# Predictions of a model fitted to DFT for known or invented materials

compound	symmetry	system	theory	remark	result
Rh(001) coating on ZrO2(101) (tetragonal zirconia structure)	-	-	ML-r2SCAN+rVV10 with HSE06 band edges	-	electron injection barrier 2.3 eV
ZrSi2(001) [Cmcm]/La2Si2O7(001) [P21/c] stack	-	-	ML-r2SCAN+rVV10 with HSE06 band edges	this method failed a lab check	electron injection barrier 2.8 eV
monolayer GeS on Pt(110)	-	-	ML-r2SCAN+rVV10	-	work of adhesion W_adh for rigid separation 3.7 J/m^2
Ti2Ni2GaSb	I-42d	O_Sb, growth conditions most conducive to defect formation	ML-r2SCAN with HSE06 band edges	further charges may be stable	defect formation energy with E_F halfway between the VBM and CBM 5.6 eV
InCuSe	R-3m	V_In^{0}, under indium-rich conditions	ML-r2SCAN	-	ΔE_f 0.6 eV
junction between Hg0.0625Zn0.9375S0.1875Se0.8125 and GaSb0.25As0.75 grown on Si0.25Ge0.75(001)	-	-	ML-HSE06 with spin–orbit coupling	this method failed a lab check	conduction band offset ΔE_c (positive if lower in Hg0.0625Zn0.9375S0.1875Se0.8125) 0.1 eV
RaSnS3	Pnma	(112) surface, from the bulk band edges	ML-HSE06	-	ionization potential (IP) 6.0 eV
MgCd2ZnSe4	I-4	Al_Zn, growth conditions most conducive to defect formation	ML-r2SCAN+rVV10 with HSE06 band edges	further charges may be stable	defect formation energy with E_F halfway between the VBM and CBM -0.6 eV
C10H14O4Pd	P21/c	-	ML-r2SCAN	-	predicted band gap 2.6 eV
YSb2O4I	P4/mmm	-	ML-r2SCAN	-	static relative permittivity 31
BeAlF5	C2/c	-	ML-r2SCAN	-	valence-band hole effective mass 7 m0
K2Mn(SO4)2(0 0 1)	C2/c	-	ML-r2SCAN+U	-	surface formation energy 0.3 J/m^2
LiGeO(PO4)	Pnma	(1 0 0) slab, from the bulk band edges	ML-r2SCAN	-	ionization potential (IP) 8.6 eV
Ge2Te(0 1 0)	Cmcm	-	ML-r2SCAN+rVV10	-	workfunction 4.4 eV
Sr2CuCrO3Se	P4/nmm	T/K = 300	ML-r2SCAN	-	monoisotopic lattice thermal conductivity 2.4 W m-1 K-1
SrCuSeF	P4/nmm	Mg_Cu	ML-HSE06	further charges may be stable	ε(+1/0) − E_v 2.4 eV